Estimates, from a fitted model

For each compound: ML-estimated static dielectric constant; ML-estimated rigidity modulus [GPa]; ML-estimated formation enthalpy per atom [eV per atom]
Li6YbNd3O9: 19.4, 60, -3.03
Mg3PdO2(BiO3)2: 16.2, 56, -1.91
N3Cl: 3.71, 4.4, 0.56
SiFe12O20: 19.6, 70, -1.82
Pd(SO4)2: 5.9, 19, -1.04
GaTa6Se8: 15.9, 42, -0.81
NaSn4V3O12: 18.1, 61, -2.15
Na2B4PdO8: 6.0, 35, -2.33
samarium indium rhenium oxide (Sm5In2ReO14): 22.4, 64, -3.00
PbTi0.9Hf0.1O3: 118, 45, -2.54
ZnTeO4: 12.0, 73, -1.38
CdBr0.25Cl1.75 (space group C2/m, monoclinic): 8.4, 11, -1.33
Nb2TiTmLaO10: 24.9, 59, -3.37
SrHf0.34Ti0.66O3: 106, 100, -3.54
barium calcium titanium oxide (Ba0.6Ca0.4TiO3) (space group Pm-3m, cubic): 589, 100, -3.43
barium scandium indium oxide (Ba7Sc6In2O19): 20.4, 57, -3.30
O6TiVYb: 19.4, 60, -3.18
Cl3Na: 5.4, 5.6, -1.06
Ti2Sr2Ba3Ge3O15: 57, 53, -2.93
BaC6N3ClO2: 4.97, 10, -0.44
AlSe: 8.4, 18, -0.98
barium zirconium niobium oxide (BaZrNb2O8): 72, 56, -3.23
zirconium nickel oxide (ZrNiO3) (space group R-3, rhombohedral): 15.5, 80, -2.72
La0.35Na0.336Ag0.014Ca0.3TiO3 (space group Pm-3m, cubic): 215, 100, -3.35
ErScO3: 23.4, 90, -3.94
lead tin titanium oxide (PbSn0.26Ti0.74O3): 296, 44, -2.29
calcium titanium oxide (CaTi2O5) (space group Cmcm, orthorhombic): 31.3, 69, -3.38
nickel palladium oxide (NiPd3O6): 12.6, 62, -0.67
cadmium zinc oxide (Cd0.76Zn0.24O): 17.5, 48, -1.42
strontium bismuth niobium oxide (Sr3BiNb3O12): 51, 56, -2.91
scandium gallium oxide (ScGaO3): 14.6, 90, -3.11
HoTaGeO6: 19.0, 80, -3.03